Estimates for ideal, clean interfaces

1. film of cubic YRh2 (100) on hexagonal Os (10-11): surrogate r2SCAN+rVV10 interface separation energy 4.57 J m-2
2. film of rhombohedral CaCN2 (01-12) on cubic BeSe (110): surrogate r2SCAN+rVV10 interface separation energy 1.39 J m-2
3. film of orthorhombic Sr2Nb2O7 (010) on cubic HgF2 (100): surrogate r2SCAN+rVV10 interface separation energy 0.94 J m-2
4. film of tetragonal MoO2 (101) on tetragonal TiAl3 (101): surrogate r2SCAN+rVV10 interface separation energy 3.41 J m-2
5. R-3 Te4O9(0001) on R-3m TlBiTe2(0001): surrogate r2SCAN+rVV10 interface separation energy 0.38 J m-2
6. film of orthorhombic LaRh (010) on cubic BaZrO3 (110): surrogate r2SCAN+rVV10 (remark: this method failed a lab check: work of separation) interface separation energy 0.98 J m-2
7. film of cubic NbRh3 (110) on hexagonal Nb2GaC (10-10): surrogate r2SCAN+rVV10 interface separation energy 2.97 J m-2
8. film of trigonal Ta2N (11-2-1) on rhombohedral PtCoO2 (0001): surrogate r2SCAN+rVV10 interface separation energy 6.71 J m-2
9. film of orthorhombic CoGe2 (111) on cubic InTe (111): surrogate r2SCAN+rVV10 interface separation energy 1.1 J m-2
10. film of hexagonal Hf5Si3 (0001) on rhombohedral Bi (0001): surrogate r2SCAN+rVV10 interface separation energy 2.04 J m-2
11. film of rhombohedral CaCN2 (01-12) on orthorhombic YCuS2 (100): surrogate r2SCAN+rVV10 interface separation energy 0.54 J m-2
12. P4/nmm LaCuOS(001) on P4/nmm AgLaOS(102): surrogate r2SCAN+rVV10 interface separation energy 1.47 J m-2
13. Pnma SrSnO3(010) on Pbam PbZrO3(001): surrogate r2SCAN+rVV10 interface separation energy 2.66 J m-2
14. Ba (110) bonded to TaSi2 (10−11): surrogate r2SCAN+rVV10 (remark: this method has passed no lab check, and failed one on pairs that react) work of interfacial separation per unit area 1.99 J m-2
15. film of tetragonal Nb5Te4 (110) on orthorhombic BaCu2S2 (001): surrogate r2SCAN+rVV10 (remark: this method failed a lab check: work of separation) interface separation energy 0.99 J m-2
16. film of tetragonal BaSrTi2O6 (100) [perovskite (110)] on orthorhombic BaCu4S3 (011): surrogate r2SCAN+rVV10 interface separation energy 0.67 J m-2